A fitted model's guesses for possibly hypothetical materials

Q: What does ML-HSE06 hybrid DFT give for a Sm-for-Mg substitution in monoclinic magnesium metavanadate (MgV2O6) (C2/m) (remark: further charges may be stable; 4f levels left out)?
A: The transition level above valence band (+1/0) is 3.06 eV.

Task: estimate the ML-HSE06 hybrid DFT result for PmScSiO5 (C2/c) (remark: 4f levels left out).
Answer: predicted band gap 6.26 eV

Task: estimate the ML-HSE06 + spin-orbit coupling result for the junction between InP and In0.25Ga0.75As, coherently strained to (001)-oriented GaAs (remark: this method failed a lab check).
Answer: hole barrier from the first layer into the second -0.39 eV

Q: What does an ML model of a dielectric-dependent hybrid + spin-orbit coupling give for Ba0.5Pb0.5TiO3/LaLu0.75Y0.25O3 on CaTiO3(001) (remark: this method failed a lab check)?
A: The electron barrier from the first layer into the second is 3.52 eV.

Q: What does ML-r²SCAN+rVV10 give for monoclinic AlVO2(OH)2 (C2/m)?
A: The mean electron mass is 5.5 m_e.

Task: estimate the ML-r²SCAN+rVV10 with HSE06 band edges result for the SrSe(100) (Fm-3m)/MgSc2S4(110) (Fd-3m) interface.
Answer: valence offset (film less substrate) 1.03 eV

Task: estimate the ML-r2SCAN meta-GGA result for tetragonal La2Pd3Zn4Al (P-4m2).
Answer: energy of formation -0.62 eV/atom

Q: What does ML-RPBE give for the (10-11) surface of LaCo3Ni2 (P6/mmm)?
A: The adsorption energy of H by RPBE is -0.60 eV.

Q: What does ML-r2SCAN meta-GGA give for K4MgSnTe5 (Cmce)?
A: The static permittivity is 9.0.

Q: What does ML-r2SCAN meta-GGA give for ZnBr2 (Pbcn)?
A: The static permittivity is 6.9.

Q: What does ML-r2SCAN meta-GGA give for SrCuGe (P21/c)?
A: The plasma frequency is 2.05 eV.

Task: estimate the ML-HSE06 + spin-orbit coupling result for the junction between InAs0.4375P0.5625 and Al0.5625Ga0.4375As0.375Sb0.625, coherently strained to (001)-oriented GaSb (remark: this method failed a lab check).
Answer: hole barrier from the first layer into the second -0.38 eV